ML-r²SCAN, quasi-harmonic to first order gives trigonal Ta₃Al₂In₄C₄N₂ (space group P3̄m1, trigonal) a mean linear thermal expansion coefficient at room temperature from r2SCAN of 9 ppm/K.
ML-r²SCAN gives YB2 (space group P6/mmm) an orientation-averaged linear expansion coefficient α(300 K) of 7 ppm/K.
ML-r²SCAN predicts that orthorhombic Ba₂MnSr₂As₂O₂ (space group Amm2, orthorhombic) has an orientation-averaged linear expansion coefficient α(300 K) of 14 ppm/K.
ML-r²SCAN predicts that Sr2Ta2Si8HgO24 (space group Pbcn) has an orientation-averaged linear expansion coefficient α(300 K) of 3 ppm/K.
ML-r²SCAN gives orthorhombic LuGaO₃ (space group Pnma, orthorhombic) an orientation-averaged linear expansion coefficient α(300 K) of 8 ppm/K.
ML-r²SCAN, quasi-harmonic to first order gives Ca4Ga2SnN6 (space group C2/m) a mean linear thermal expansion coefficient at room temperature from r2SCAN of 10 ppm/K.
ML-r²SCAN, quasi-harmonic to first order predicts that Co2Ru3 (space group I4/mmm) has a mean linear thermal expansion coefficient at room temperature from r2SCAN of 9 ppm/K.
ML-r²SCAN, quasi-harmonic to first order predicts that tetragonal Sc₇Cr₃In₄Pt₂ (space group I4/mmm, tetragonal) has a mean linear thermal expansion coefficient at room temperature from r2SCAN of 12 ppm/K.
ML-r²SCAN, quasi-harmonic to first order gives orthorhombic Rb₂Al₂O(OH)₆ (space group Pmma, orthorhombic) a mean linear thermal expansion coefficient at room temperature from r2SCAN of 24 ppm/K.
ML-r²SCAN, quasi-harmonic to first order predicts that LiSc3Te2 (space group Immm) has a mean linear thermal expansion coefficient at room temperature from r2SCAN of 16 ppm/K.
ML-r²SCAN, quasi-harmonic to first order gives orthorhombic SrBa₂O₃ (space group Cmc2₁, orthorhombic) a mean linear thermal expansion coefficient at room temperature from r2SCAN of 9 ppm/K.
ML-r²SCAN gives TaNiCu (space group P-6m2) an orientation-averaged linear expansion coefficient α(300 K) of 9 ppm/K.
ML-r²SCAN, quasi-harmonic to first order predicts that orthorhombic BaIn₂O₄ (space group Pnma, orthorhombic) has a mean linear thermal expansion coefficient at room temperature from r2SCAN of 10 ppm/K.
ML-r²SCAN, quasi-harmonic to first order gives FeO2 (space group Pbcn) a mean linear thermal expansion coefficient at room temperature from r2SCAN of 7 ppm/K.
ML-r²SCAN gives tetragonal La₉Ge₂B₇Pd₂₂ (space group I4/mmm, tetragonal) an orientation-averaged linear expansion coefficient α(300 K) of 12 ppm/K.
ML-r²SCAN, quasi-harmonic to first order predicts that triclinic Mg₉As₅Rh₆ (space group P1, triclinic) has a mean linear thermal expansion coefficient at room temperature from r2SCAN of 13 ppm/K.
ML-r²SCAN+rVV10, quasi-harmonic to first order predicts that Cu2MoSe4 (space group I-42m) has a mean linear thermal expansion coefficient at room temperature from r2SCAN of 13 ppm/K.
ML-r²SCAN, quasi-harmonic to first order predicts that cubic ScZr₃N₃ (space group Pm3̄m, cubic) has a mean linear thermal expansion coefficient at room temperature from r2SCAN of 7 ppm/K.
ML-r²SCAN+rVV10, quasi-harmonic to first order gives monoclinic ordered Cs₁.₅Rb₁.₅YSc₂Se₆ (space group P2, monoclinic) a mean linear thermal expansion coefficient at room temperature from r2SCAN of 15 ppm/K.
ML-r²SCAN, quasi-harmonic to first order gives Mg4Al (space group C2/m) a mean linear thermal expansion coefficient at room temperature from r2SCAN of 20 ppm/K.
ML-r²SCAN, quasi-harmonic to first order gives cubic ordered GaAs₀.₂₅Sb₀.₇₅ (space group P4̄3m, cubic) a mean linear thermal expansion coefficient at room temperature from r2SCAN of 7 ppm/K.
ML-r²SCAN, quasi-harmonic to first order predicts that cubic MgSc₄In₃Ni (space group Pm3̄m, cubic) has a mean linear thermal expansion coefficient at room temperature from r2SCAN of 13 ppm/K.
ML-r²SCAN gives cubic PtAl₂ (space group Fm3̄m, cubic) an orientation-averaged linear expansion coefficient α(300 K) of 9 ppm/K.
ML-r²SCAN, quasi-harmonic to first order predicts that monoclinic SrGa₆Al₆O₁₉ (space group C2/c, monoclinic) has a mean linear thermal expansion coefficient at room temperature from r2SCAN of 4 ppm/K.